- IrNiY2 (Fm-3m): ML-r2SCAN meta-GGA ε1 at 633 nm -3.4